Estimates for ideal, clean interfaces

{"compound": "Zr₅Si₃(101̄0) (P6₃/mcm) deposited on WS₂(0001) (P6₃/mmc)", "method": "surrogate r2SCAN+rVV10", "remark": "this method failed a lab check: work of separation", "work of separation W_sep [J/m^2]": 1.74}